Estimates from a network trained on simulations for materials that may not exist (not calculations).

Q: What does ML-DFT-r2SCAN give for a ($\bar{1}$21)-oriented MgCoIn surface (P$\bar{1}$)?
A: The work function is 4.01 eV.